Formula, Space group, Functional, Estimated energy band gap [eV]
trigonal ordered In0.5Ga0.5Si, "P3, no. 143", ML-r2SCAN+rVV10, 0.00
Zr3N4, C2/m, ML-r2SCAN meta-GGA, 1.15